Surrogate-model predictions

β-AlIn0.25Ga0.75O3/β-Ga2O3 interface (substrate: β-Al0.75In0.25GaO3(001)); an ML model of a dielectric-dependent hybrid+SOC (remark: this method failed a lab check); hole barrier from the first layer into the second: -0.13 eV
Ba0.5Sr0.5ZrO3/NaSbO3 interface (substrate: La0.5Y0.5AlO3(001)); an ML model of a dielectric-dependent hybrid+SOC (remark: this method failed a lab check); hole barrier from the first layer into the second: 0.79 eV
β-Al1.5Ga0.5O3/β-Al0.75In0.25GaO3 on β-Al0.25Ga1.75O3(010); an ML model of a dielectric-dependent hybrid+SOC (remark: this method failed a lab check); hole barrier from the first layer into the second: -0.15 eV
Sr0.5Pb0.5Hf0.5Ge0.5O3/AgTaO3 on LaAl0.25Sc0.75O3(001); an ML model of a dielectric-dependent hybrid+SOC (remark: this method failed a lab check); hole barrier from the first layer into the second: 0.15 eV
SrHfO3/KTaO3 interface (substrate: SrSnO3(001)); an ML model of a dielectric-dependent hybrid+SOC (remark: this method failed a lab check); hole barrier from the first layer into the second: -0.37 eV
PbTiO3/PbSnO3 interface (substrate: CaHf0.5Sn0.5O3(001)); an ML model of a dielectric-dependent hybrid+SOC (remark: this method failed a lab check); hole barrier from the first layer into the second: 0.57 eV
La0.5Bi0.5Lu0.5Y0.5O3/PbZrO3 on PrScO3(001); an ML model of a dielectric-dependent hybrid+SOC (remark: this method failed a lab check); hole barrier from the first layer into the second: 0.10 eV
LaAl0.75Lu0.25O3/LaAl0.75Sc0.25O3 interface (substrate: LaAlO3(001)); an ML model of a dielectric-dependent hybrid+SOC (remark: this method failed a lab check); hole barrier from the first layer into the second: 0.19 eV
KTa0.75Nb0.25O3/CaSnO3 interface (substrate: SrZr0.25Ti0.75O3(001)); an ML model of a dielectric-dependent hybrid+SOC (remark: this method failed a lab check); hole barrier from the first layer into the second: 0.64 eV
CaHfO3/BaZrO3 on SrZr0.75Sn0.25O3(001); an ML model of a dielectric-dependent hybrid+SOC (remark: this method failed a lab check); hole barrier from the first layer into the second: -0.02 eV
β-Al0.25In0.25Ga1.5O3/β-Al0.75Ga1.25O3 on β-In0.25Ga1.75O3(−201); an ML model of a dielectric-dependent hybrid+SOC (remark: this method failed a lab check); hole barrier from the first layer into the second: 0.15 eV
AgNbO3/Ba0.5Pb0.5Sn0.25Ti0.75O3 interface (substrate: GdScO3(001)); an ML model of a dielectric-dependent hybrid+SOC (remark: this method failed a lab check); hole barrier from the first layer into the second: 0.21 eV